# Predictions of a model fitted to DFT

- Ni1 P1 Sr2 (R3m): ML-r2SCAN+rVV10 (remark: without LO-TO splitting) highest-frequency Γ mode without LO–TO splitting 303 cm⁻¹
- CsCrS2 (R-3m): ML-r2SCAN+rVV10 (remark: without LO-TO splitting) highest-frequency Γ mode without LO–TO splitting 335 cm⁻¹
- Al2 Cu1 O6 Sb1 (P$\bar{1}$): ML-r2SCANh (remark: without LO-TO splitting) highest-frequency Γ mode without LO–TO splitting 819 cm⁻¹
- B3 La1 O6 (C2/c): ML-DFT-r2SCAN (remark: without LO-TO splitting) highest-frequency Γ mode without LO–TO splitting 1431 cm⁻¹
- Ac4 La1 O7 P1 (P$\bar{4}$3m): ML-r2SCAN+rVV10 (remark: without LO-TO splitting) highest-frequency Γ mode without LO–TO splitting 575 cm⁻¹
- Gd2 O9 Se3 (P$\bar{1}$): ML-DFT-r2SCAN (remark: without LO-TO splitting) highest-frequency Γ mode without LO–TO splitting 886 cm⁻¹
- Sr2CoTiO6 (P-62m): ML-r2SCAN+U (remark: without LO-TO splitting) highest-frequency Γ mode without LO–TO splitting 767 cm⁻¹
- FeGaV2O8 (C2/m): ML-r2SCAN+U (remark: without LO-TO splitting) highest-frequency Γ mode without LO–TO splitting 970 cm⁻¹